Estimated by a model fitted to DFT

We ran surrogate r2SCAN on Ti atom at an interstitial site in the 0 charge state in 3C-SiC and found that its migration energy is 2.32 eV.